Estimates, from a fitted model

For each compound: ML-estimated polycrystalline Young's modulus [GPa]; ML-estimated bulk modulus [GPa]; ML-estimated formation energy [eV/at.]; ML-estimated rigidity modulus [GPa]
CrCoSn: 145 125 -0.02 55
Ge10H7: 47.5 24.8 0.11 19.3
iron gold boride (Fe2AuB2): 224 195 -0.12 87
Zr-Be compound ZrBe12 [No. 139]: 300 124 -0.20 138
Fe2SbB4: 257 171 -0.17 104
Tb-Ni-Al compound Tb2Ni2Al: 101 83 -0.52 37.1
HfTiWC3: 480 285 -0.76 202
Y2B6F: 314 169 -1.11 135